ML estimates for materials that may not exist (not first-principles results).

* CuZn gate electrode on ZrO<sub>2</sub>: ML-DFT-r2SCAN (remark: a learned potential made the glass) unrelaxed interfacial separation energy per unit area 0.99 J/m²
* PdBi<sub>2</sub> contact to Si(100): ML-DFT-r2SCAN interfacial energy 0.57 J/m²
* SrDyFe5RhO10 (P-1): ML-r2SCAN+U modulus of rigidity 58 GPa
* MnInF<sub>3</sub> (Ama2, orthorhombic), (010)-oriented surface, from the bulk band edges: ML-DFT-HSE06 ionization potential 5.31 eV
* film of Nb<sub>4</sub>O<sub>5</sub>(201) on CuGaSe<sub>2</sub>(101): ML-r2SCAN+rVV10 (remark: this method failed a lab check) separation work 1.28 J/m²
* InIrO<sub>3</sub> (Pm-3m, cubic), (211)-oriented surface: ML-DFT-r2SCAN CO adsorption energy (r2SCAN) -2.52 eV
* Cu<sub>6</sub>SSi (Fm-3m, cubic): ML-DFT-r2SCAN predicted energy band gap 0.00 eV
* C<sub>20</sub>H<sub>17</sub>BrTe (P-1, triclinic): ML-r2SCAN+rVV10 effective mass (holes) 7.0 m_0
* Ag3NbSe2S2 (Cmm2), Nb on Ag's site, in the growth that favours it most: ML-r2SCAN with HSE06 band edges (remark: further charges may be stable) ΔH<sub>f</sub> (E<sub>F</sub> = E<sub>VBM</sub> + E<sub>g</sub>/2) 2.92 eV
* Nb(100)/GdInO<sub>3</sub>(10-10) interface: ML-r2SCAN+rVV10 with HSE06 band edges (remark: this method failed a lab check; 4f levels left out) E<sub>c</sub> − E<sub>F</sub> at the interface 0.17 eV
* Hf<sub>2</sub>Ti<sub>2</sub>Co<sub>2</sub>Ga<sub>5</sub> (P2/m, monoclinic), (111)-oriented surface: ML-DFT-r2SCAN r²SCAN ΔE<sub>ads</sub>(O) -2.30 eV
* V<sub>2</sub>AlC contact to N-terminated diamond(110): ML-DFT-r2SCAN interfacial energy 3.86 J/m²